ML-r²SCAN predicts that amorphous Nb88Fe12 oxynitride with 25% N (remark: a learned potential made the glass) has a static dielectric constant of 28.1.